Surrogate-model predictions

The Naᵢ-V_{O} associate in α-Al₂O₃ (R3̄c) was studied in estimated HSE (remark: shallow levels aren't counted), where its (3+/1+) defect level above the top of the valence band equals 3.04 eV.

Within ML-estimated HSE, the Nᵢ-Be_{Ga} associate in wurtzite GaN is found to have a binding energy E_b (positive if bound) for (Be_{Ga}–Nᵢ)′ formed from Be_{Ga}′ + Nᵢ× of 0.94 eV.

Vanadium substituting for Si paired with Se substituting for Si in 4H-SiC (P6₃mc) was studied in ML-estimated HSE (remark: shallow levels aren't counted), where its (0/1-) defect level above the top of the valence band equals 2.57 eV.

Within estimated HSE, the Sr_{Hf}-Cd_{Hf} associate in baddeleyite-type HfO₂ (remark: shallow levels aren't counted) is found to have a (1+/0) defect level above the top of the valence band of 0.39 eV.

Au migration by the interstitial mechanism in Si (Fd-3m) (diamond-cubic, charge -1) was studied in surrogate HSE, where its migration barrier equals 0.61 eV.

Within ML-HSE, the Fᵢ-As_{O} associate in α-quartz SiO₂ (remark: shallow levels aren't counted) is found to have a (4+/3+) defect level above the top of the valence band of 0.16 eV.

Within ML-estimated r²SCAN, Co migration by the interstitial mechanism in SnO (P4/nmm) (tetragonal, charge 0) is found to have a migration barrier of 0.51 eV.

Within estimated HSE, diffusion of interstitial Ga in GeO₂ (P4₂/mnm) (rutile, 3+ charge state) is found to have a migration barrier of 0.29 eV.

Within surrogate HSE, vacancy-assisted diffusion of substitutional Cu on B sites in BAs (F4̄3m) (zinc-blende, 1+ charge state) is found to have a migration barrier of 3.12 eV.

Within ML-HSE, the B_{Zr}-Al_{Zr} associate in baddeleyite (ZrO₂) (remark: shallow levels aren't counted) is found to have a (2+/1+) defect level above the top of the valence band of 0.66 eV.

The Fᵢ-Se_{P} associate in zinc-blende InP (F4̄3m) was studied in ML-predicted HSE, where its binding energy E_b (positive if bound) for (Se_{P}–Fᵢ)× formed from Se_{P}• + Fᵢ′ equals 0.43 eV.

Within surrogate HSE, Sn on Ga's site next to interstitial Cl in β-Ga2O3 (C2/m) (remark: shallow levels aren't counted) is found to have a (1+/0) defect level above the top of the valence band of 3 eV.

Within surrogate HSE, the N_{O}-Ca_{In} associate in cubic In₂O₃ (remark: shallow levels aren't counted) is found to have a (4+/3+) defect level above the top of the valence band of 0.89 eV.

Cd on Al's site next to interstitial C in zinc-blende AlAs (F-43m) was studied in ML-estimated HSE, where its binding energy E_b (positive if bound) for (Cd_{Al}–Cᵢ)• formed from Cd_{Al}′ + Cᵢ•• equals 1.14 eV.